Surrogate-model predictions for real and hypothetical materials.

When body-centered cubic Li(110) on rhombohedral RbSmO2(0001) is calculated with ML-r2SCAN+rVV10 (remark: this method failed a lab check), the separation work is 0.2 J/m^2.
We ran ML-r2SCAN+rVV10 on hexagonal SrAgP(0001) on hexagonal WS2(0001) (remark: this method failed a lab check) and found that its separation work is 0.6 J/m^2.
When Pnma Tl2BeF4(001) on C2/m MgMoO4(110) is calculated with ML-r2SCAN+rVV10 (remark: this method failed a lab check), the separation work is 0.4 J/m^2.
When monoclinic B4C(010) on antiferroelectric PbZrO3(001) is calculated with ML-r2SCAN+rVV10 (remark: this method failed a lab check), the separation work is 2.6 J/m^2.
We ran ML-r2SCAN+rVV10 on t-ZrO2(101) on orthorhombic YBO3(100) (remark: this method failed a lab check) and found that its separation work is 1.7 J/m^2.
When Pm-3n V3Sb(110) on Pmn21 Ag3PS4(100), fit 2 is calculated with ML-r2SCAN+rVV10 (remark: this method failed a lab check), the separation work is 3.8 J/m^2.
When cubic BaSnO3(110) on hexagonal AgCoO2(10-10) is calculated with ML-r2SCAN+rVV10 (remark: this method failed a lab check), the separation work is 1.1 J/m^2.
When enargite-type Cu3PSe4(010) on cubic GaN(111)B, fit 3 is calculated with ML-r2SCAN+rVV10 (remark: this method failed a lab check), the separation work is 1.3 J/m^2.
When cubic SrO(100) on anosovite-type Ta3N5(110) is calculated with ML-r2SCAN+rVV10 (remark: this method failed a lab check), the separation work is 1.3 J/m^2.
We ran ML-r2SCAN+rVV10 on tetragonal Nb3B2(110) on orthorhombic Rb2PtS2(001) (remark: this method failed a lab check) and found that its separation work is 0.7 J/m^2.
We ran ML-r2SCAN+rVV10 on L12 VRh3(110) on rhombohedral Ba3Nb2O8(01-12) (remark: this method failed a lab check) and found that its separation work is 1.6 J/m^2.
We ran ML-r2SCAN+rVV10 on rhombohedral TlSbTe2(10-14) on monoclinic In2Ge2O7(110), fit 3 (remark: this method failed a lab check) and found that its separation work is 0.6 J/m^2.
When hexagonal Zr(0001) on rhombohedral B6P(0001) is calculated with ML-r2SCAN+rVV10 (remark: this method failed a lab check), the separation work is 4.8 J/m^2.
When yellow TlI(001) on body-centered cubic Nb(110) is calculated with ML-r2SCAN+rVV10 (remark: this method failed a lab check), the separation work is 1.6 J/m^2.
When body-centered cubic W(110) on Cu3Au-type NbIr3(111) is calculated with ML-r2SCAN+rVV10 (remark: this method failed a lab check), the separation work is 6.3 J/m^2.
We ran ML-r2SCAN+rVV10 on Cmcm NaAlF4(010) on P63/mmc Li3P(0001) (remark: this method failed a lab check) and found that its separation work is 0.6 J/m^2.
When tetragonal Bi2OS2(001) on PbFCl-type LaSF(101), fit 3 is calculated with ML-r2SCAN+rVV10 (remark: this method failed a lab check), the separation work is 0.7 J/m^2.
We ran ML-r2SCAN+rVV10 on rhombohedral NaInS2(10-11) on hexagonal MoSe2(0001), fit 2 (remark: this method failed a lab check) and found that its separation work is 0.2 J/m^2.
We ran ML-r2SCAN+rVV10 on Ama2 Sr2SnS4(010) on Fm-3m CaF2(110) (remark: this method failed a lab check) and found that its separation work is 0.7 J/m^2.
When hexagonal NbN(10-10) on Nowotny–Juza LiZnP(110) is calculated with ML-r2SCAN+rVV10 (remark: this method failed a lab check), the separation work is 0.8 J/m^2.
We ran ML-r2SCAN+rVV10 on orthorhombic HfTe5(010) on rhombohedral Ca2PI(0001) (remark: this method failed a lab check) and found that its separation work is 0.1 J/m^2.
We ran ML-r2SCAN+rVV10 on hcp Er(0001) on rhombohedral LiTaO3(11-20) (remark: this method failed a lab check) and found that its separation work is 2.7 J/m^2.
We ran ML-r2SCAN+rVV10 on cubic ScPt(110) on hexagonal Na3As(10-11), fit 3 (remark: this method failed a lab check) and found that its separation work is 0.9 J/m^2.
When cubic CaS(100) on trigonal HfSe2(0001) is calculated with ML-r2SCAN+rVV10 (remark: this method failed a lab check), the separation work is 0.3 J/m^2.
We ran ML-r2SCAN+rVV10 on P21/c TaON(100) on Pnma Ir3Si4(100) (remark: this method failed a lab check) and found that its separation work is 2.1 J/m^2.
We ran ML-r2SCAN+rVV10 on orthorhombic YF3(101) on cubic GaN(110) (remark: this method failed a lab check) and found that its separation work is 1.1 J/m^2.
When Fdd2 Ag2O3(010) on P42/nmc ZrO2(100) is calculated with ML-r2SCAN+rVV10 (remark: this method failed a lab check), the separation work is 1.9 J/m^2.
We ran ML-r2SCAN+rVV10 on thortveitite-type In2Si2O7(110) on rhombohedral RbLuSe2(10-11) (remark: this method failed a lab check) and found that its separation work is 0.7 J/m^2.
We ran ML-r2SCAN+rVV10 on monoclinic La2SiO5(010) on orthorhombic GeS(001) (remark: this method failed a lab check) and found that its separation work is 0.6 J/m^2.
When Cmcm ZrSi2(001) on P63/mmc InSe(0001), fit 2 is calculated with ML-r2SCAN+rVV10 (remark: this method failed a lab check), the separation work is 0.4 J/m^2.
We ran ML-r2SCAN+rVV10 on P-6m2 InSe(0001) on Pnma BaCu2Se2(101) (remark: this method failed a lab check) and found that its separation work is 0.4 J/m^2.
When orthorhombic Nb2B3(010) on cubic BaSnO3(100) is calculated with ML-r2SCAN+rVV10 (remark: this method failed a lab check), the separation work is 3.4 J/m^2.